Predictions of a model fitted to DFT for known or invented materials (not simulated directly):

compound  space group  system  theory  remark  result
Zn (10-10)–monolayer arsenene interface  -  -  ML-r2SCAN+rVV10 with HSE06 band edges  this method failed a lab check  Schottky barrier Φn 0.74 eV
amorphous SiO2/HfO2 with a mixed-oxide dipole layer (50% V, 50% C, 3.6×10¹⁴ cations/cm²)  -  -  ML-r2SCAN  a learned potential made the glass; this method failed a lab check; the HfO2 is largely crystalline  ΔVt -0.341 V
a-SiTaOxNy (Si:Ta = 57:43, O:N = 63:37)  -  -  an ML model of a learned potential  -  ρ 4.99 g cm⁻³
Br3CsSi2  Cmcm, no. 63  -  ML-r2SCAN+rVV10  -  effective mass of holes 0.51 mₑ
Ni2In3/GaN (000-1) stack  -  -  ML-r2SCAN  -  energy per unit interface area 1.64 J/m2
a-Ge0.78Si0.22  -  -  ML-r2SCAN+D3  a learned potential made the glass  energy of formation (E_form) -0.25 eV/atom
C15H12Cl2O2  P-1, no. 2  -  ML-r2SCAN+rVV10  -  bulk elastic modulus 12.1 GPa
Ge2S2Se4Sn  I4/mcm, no. 140  -  ML-r2SCAN+rVV10  without LO-TO splitting  highest Γ-point phonon frequency 398 cm^-1
a-Si0.52La0.31K0.17O1.59  -  -  ML-r2SCAN with HSE06's shift  a learned potential made the glass; this method failed a lab check  estimated optical gap E_opt from Tauc extrapolation 6.27 eV
K (110)/YAlO3 (010)  -  -  ML-r2SCAN+rVV10  this method failed a lab check  work of separation 1.38 J/m2
Mg3Pd2Sn  P4/mmm, no. 123  -  ML-r2SCAN  -  plasma frequency 6.89 eV
Ti2Ga3 on AlGaAs2(001)  -  -  ML-r2SCAN with HSE06 band edges  this method failed a lab check  Schottky barrier Φn 0.81 eV
a-SiYOxNy (Si:Y = 89:11, O:N = 90:10)  -  -  ML-r2SCAN  a learned potential made the glass  static dielectric constant 5.44
CaBi2ZrS6  P21/c  -  ML-DD-RSH-CAM with spin-orbit coupling  -  estimated band gap 1.95 eV
AsKNaRb  P-3m1, no. 164  -  ML-r2SCAN+rVV10  -  shear modulus G 9.1 GPa
La2Sc3Se6Te4Tl5(012) slab  P2_1/c, no. 14  -  ML-r2SCAN+rVV10  -  surface energy γ 0.47 J/m2
Tl2S (thallous sulfide)  P-3m1, no. 164  -  ML-HSE06+D3  -  heat of formation -0.31 eV/atom
Cr2K2S6U(110) slab  C2/m, no. 12  -  ML-r2SCAN+rVV10  -  IP 3.88 eV
In2Na2STe3  C2, no. 5  S vacancy defect (Vac_{S}), in the growth limit that most favours this defect  ML-r2SCAN with HSE06 band edges  further charges may be stable  midgap formation energy 1.14 eV
Ag2HfO6Te  R3, no. 146  Sr incorporated on the Te sublattice (Sr_{Te})  an ML model of the study of a defect (r2SCAN, against HSE06's band edges, with one trapped carrier's self-interaction removed)  further charges may be stable  defect formation energy for a midgap Fermi level, minimized over the allowed atomic chemical potentials 4.82 eV
O6Si2Sn  P2_1/c, no. 14  -  ML-r2SCAN and r2SCAN+rVV10  -  high-frequency dielectric constant 2.84
Fe0.66Y0.17Si0.09B0.08 metallic glass  -  -  ML-r2SCAN  a learned potential made the glass  ρ 6.25 g cm⁻³
a-Ge0.46As0.04Se0.5  -  -  an ML model of a learned potential  -  ρ 4.61 g cm⁻³
4H-SiC covered by a-Si0.7Mg0.3O1.7  -  -  ML-r2SCAN with hybrid band edges  a learned potential made the glass; this method failed a lab check  ΔEc (barrier for electrons) 2.34 eV